Properties predicted by machine learning for real and hypothetical materials (not first-principles results)

When amorphous W-doped HfO2 (23 cation % W) is calculated with ML-r2SCAN+rVV10 (remark: a learned potential made the glass), the Young's modulus is 105 GPa.

When Ra2CuWO6(112) (#87) is calculated with ML-r2SCAN, the ionization energy is 5.42 eV.

We ran ML-r2SCAN+U on Mo3(P2O7)2 (#1) and found that its formation energy is -2.26 eV per atom.

When cubic Laves phase SrPt2 is calculated with ML-r2SCAN, the phonon-limited resistivity at 300 K is 26.9 μΩ cm.